Estimates from a network trained on simulations.

## Sr3Sn2O7 (space group I-42d), (101) surface
ML-r2SCAN results
surface energy: 1.2 J/m2

## Sn₅Si₂B₈(0001) surface (space group R3̄m, rhombohedral)
ML-r2SCAN results
work function: 4.6 eV

## Sr8Rh3TaO16 (space group I-42m)
ML-r2SCAN results
estimated band gap: 0.0 eV

## Ca8NbSb3W4N20 (space group P-1)
ML-HSE06 results
formation energy: -0.7 eV/atom